Crystal & Method & Remark & Electron barrier from the first layer into the second [eV] \\
\hline
β-AlIn0.25Ga0.75O3/β-Al1.5Ga0.5O3 on β-Al1.25In0.5Ga0.25O3(001) & an ML model of a dielectric-dependent hybrid+SOC & this method failed a lab check & 0.7 \\
SrTiO3/SrSnO3 heterojunction, strained to CaZrO3 (001) & an ML model of a dielectric-dependent hybrid+SOC & this method failed a lab check & 0.0 \\
Ba0.5Ca0.5HfO3/KTaO3 heterojunction, strained to SrTiO3 (001) & an ML model of a dielectric-dependent hybrid+SOC & this method failed a lab check & -2.1 \\
K0.5Na0.5Nb0.5Sb0.5O3/La0.5Bi0.5InO3 on SrTiO3(001) & an ML model of a dielectric-dependent hybrid+SOC & this method failed a lab check & 0.3 \\
β-AlGaO3/β-Ga2O3 heterojunction, strained to β-Al1.25In0.25Ga0.5O3 (−201) & an ML model of a dielectric-dependent hybrid+SOC & this method failed a lab check & -0.9 \\
β-(In0.125Ga0.875)2O3/β-(Al0.375Ga0.625)2O3 heterojunction, strained to β-Al0.25Ga1.75O3 (001) & an ML model of a dielectric-dependent hybrid+SOC & this method failed a lab check & 0.8 \\
β-Al0.5In0.5GaO3/β-(In0.125Ga0.875)2O3 heterojunction, strained to β-Ga2O3 (001) & an ML model of a dielectric-dependent hybrid+SOC & this method failed a lab check & -0.1 \\
β-Al0.75In0.5Ga0.75O3/β-AlIn0.5Ga0.5O3 heterojunction, strained to β-Al1.25In0.25Ga0.5O3 (−201) & an ML model of a dielectric-dependent hybrid+SOC & this method failed a lab check & 0.1 \\
BaSnO3/LaAl0.25Sc0.75O3 heterojunction, strained to LaLu0.75Y0.25O3 (001) & an ML model of a dielectric-dependent hybrid+SOC & this method failed a lab check & 3.6 \\
LaGaO3/KTa0.5Nb0.5O3 heterojunction, strained to PbTiO3 (001) & an ML model of a dielectric-dependent hybrid+SOC & this method failed a lab check & -2.4 \\
NaTa0.75Sb0.25O3/AgTa0.25Nb0.75O3 heterojunction, strained to LSAT (001) & an ML model of a dielectric-dependent hybrid+SOC & this method failed a lab check & -1.2 \\
β-Bi2O3/β-(In0.125Ga0.875)2O3 heterojunction, strained to β-AlGaO3 (010) & an ML model of a dielectric-dependent hybrid+SOC & this method failed a lab check & 0.8 \\
K0.5Ag0.5NbO3/PbHf0.25Ti0.75O3 heterojunction, strained to SrTiO3 (001) & an ML model of a dielectric-dependent hybrid+SOC & this method failed a lab check & 0.4 \\
SrSn0.25Ti0.75O3/KTaO3 heterojunction, strained to SrSnO3 (001) & an ML model of a dielectric-dependent hybrid+SOC & this method failed a lab check & 0.0 \\
SrZr0.25Hf0.75O3/Na0.5Ag0.5TaO3 on NaTaO3(001) & an ML model of a dielectric-dependent hybrid+SOC & this method failed a lab check & -1.8 \\
SrZr0.5Sn0.5O3/PbSnO3 heterojunction, strained to KTaO3 (001) & an ML model of a dielectric-dependent hybrid+SOC & this method failed a lab check & -2.5 \\
PbSnO3/LaSc0.25Lu0.75O3 on SrTiO3(001) & an ML model of a dielectric-dependent hybrid+SOC & this method failed a lab check & 3.3 \\
LaScO3/KTaO3 heterojunction, strained to LaAlO3 (001) & an ML model of a dielectric-dependent hybrid+SOC & this method failed a lab check & -2.6 \\
BaSnO3/Ba0.5Ca0.5TiO3 heterojunction, strained to Ba0.5Pb0.5Zr0.5Ti0.5O3 (001) & an ML model of a dielectric-dependent hybrid+SOC & this method failed a lab check & 0.7 \\
β-(Al0.25Ga0.75)2O3/β-Al0.25In0.25Ga1.5O3 heterojunction, strained to β-AlGaO3 (001) & an ML model of a dielectric-dependent hybrid+SOC & this method failed a lab check & -0.5 \\
LaAl0.25Y0.75O3/Ba0.5Ca0.5Zr0.25Hf0.75O3 heterojunction, strained to BaSnO3 (001) & an ML model of a dielectric-dependent hybrid+SOC & this method failed a lab check & -1.2 \\
KTaO3/K0.5Ag0.5Nb0.75Sb0.25O3 heterojunction, strained to YScO3 (001) & an ML model of a dielectric-dependent hybrid+SOC & this method failed a lab check & -0.6 \\
BaTiO3/Sr0.5Ca0.5Sn0.75Ge0.25O3 heterojunction, strained to SrTiO3 (001) & an ML model of a dielectric-dependent hybrid+SOC & this method failed a lab check & 0.5 \\
YGa0.75Sc0.25O3/LaAl0.75Ga0.25O3 heterojunction, strained to YGa0.75Sc0.25O3 (001) & an ML model of a dielectric-dependent hybrid+SOC & this method failed a lab check & -0.7 \\